Estimated by a model fitted to DFT

| Crystal | Space group | Case | Method | Result |
|---|---|---|---|---|
| m-HfO2 | - | interstitial potassium next to a vacancy on the oxygen sublattice (K_i–V_O) | ML-estimated HSE06 hybrid DFT | binding energy for (V_O–K_i)²⁺ from V_O⁺ + K_i⁺ (positive if bound) 0.15 eV |
| HfZrO4 | Pc | Cd on Hf's site next to Ge on Zr's site, an ordered alloy | estimated HSE06 hybrid DFT | binding energy for neutral pair from neutral constituents (positive if bound) 0.59 eV |
| c-BN | - | native nitrogen interstitial next to interstitial cobalt (N_i–Co_i) | estimated HSE06 hybrid DFT | binding energy for (Co_i–N_i)⁺ from Co_i⁺ + N_i⁰ (positive if bound) 2.23 eV |
| 4H-SiC | - | substitutional magnesium on the silicon site next to substitutional silver on the silicon site (Mg_Si–Ag_Si) | ML-estimated HSE06 hybrid DFT | binding energy for EF at the VBM (positive if bound) 0.13 eV |